Estimates from a network trained on simulations for materials that may not exist (not calculations):

ML-DD-RSH-CAM run on monoclinic sodium hexafluoroscandate, point defect H_F (remark: further charges may be stable) finished: (+1/0) level relative to the valence band maximum = 8.86 eV